compound  space group  method  m_h* [m_e]
BiI2Cl  C2/m  ML-r2SCAN+rVV10  1.52
K4RbNaGa2P4  Ibam  ML-r2SCAN meta-GGA  1.94
K₂FAsO₄·2H₂O  P2₁/c, no. 14  ML-r2SCAN meta-GGA  36
TlMoH₂Cl₈  P1̄, no. 2  ML-r2SCAN+U+rVV10  3.4
Y4Te3Se4  C2/c  ML-r2SCAN+rVV10  0.75
Sr₂CaLa₂UAs₆  P3, no. 143  ML-r2SCAN meta-GGA  1.50
FeMoBO₆  P4₂nm, no. 102  ML-r2SCAN+U  1.92
IrSi₃As₂  P1, no. 1  ML-r2SCAN meta-GGA  0.48